ML-r2SCAN+rVV10 gives Cu2P8Zn in P1, No. 1 a bulk modulus B of 87 GPa.
ML-DFT (r2SCAN) gives Ag2CV4 in Pbam, No. 55 a bulk modulus B of 149 GPa.
ML-r2SCAN+rVV10 gives Ag2CrTe6V2 in C2/m, No. 12 a bulk modulus B of 40.7 GPa.
ML-DFT (r2SCAN) gives C2LaRh in Cc, No. 9 a bulk modulus B of 150 GPa.
ML-DFT (r2SCAN) gives AlAu6BiPt2Si2Sr in P4/mmm, No. 123 a bulk modulus B of 113 GPa.
ML-DFT (r2SCAN) gives Au2BiMg3 in P4/mmm, No. 123 a bulk modulus B of 64 GPa.
ML-r2SCAN+U predicts that CoMoO7SiSn in P21, No. 4 has a bulk modulus B of 198 GPa.
ML-DFT (r2SCAN) predicts that AlLa2Sn in Cmcm, No. 63 has a bulk modulus B of 51.8 GPa.
ML-r2SCAN+rVV10 gives InAl4As5 in Imm2 a bulk modulus B of 75 GPa.
ML-DFT (r2SCAN) predicts that B6Ni20V3 in Fm-3m, No. 225 has a bulk modulus B of 253 GPa.
ML-r2SCAN+U gives Bi4CaO6 in P21, No. 4 a bulk modulus B of 32.1 GPa.
ML-DFT (r2SCAN) gives Rb2CeTe3O12 in R-3m a bulk modulus B of 97 GPa.